Rough figures, taken from calculations and perturbed at random

Formula, System, Method, Remark, E(2−/3−) - E_VBM [eV]
m-HfO2, vacancy on the O sublattice next to O-site C (V_O–C_O), approximate HSE06, at or just beyond a band edge in HSE06, 5.67